Crystal, Functional, Interfacial energy per unit area (γ_int) [J m-2]
LaNi3 in contact with Ga2AsP (001), ML-DFT-r2SCAN, -1.2